About these data: all values are estimated by a machine-learned model of the named method and are neither calculated nor measured. Some random noise has been added.

Within surrogate r2SCAN, the segregation energy (final minus initial energy as the dopant leaves the semiconductor interior for the best interface site) for the Mn_i defect at an interface site in the ZrGe2/Si(001) stack (remark: an idealized interface) comes to about -2.2 eV.
Q: What is the surrogate r2SCAN dopant segregation energy for a substitutional Te atom at the plane of contact between Rh2Sn (relaxed from COD 1522864) and Si(111) (remark: an idealized interface)? A: about -2.1 eV.
The surrogate r2SCAN result for the segregation energy (negative when the best interface site is more stable than a site inside the semiconductor) of Al on the Si sublattice in the interfacial region of Sc3Si5/Si(001) (remark: an idealized interface) is -1.2 eV.
Checked the surrogate r2SCAN energy of segregation (dopant at the optimal interface site minus dopant in the semiconductor) for an interstitial Li atom at the plane of contact between NbPd3 and Ge(001) (remark: an idealized interface) and got -0.7 eV.
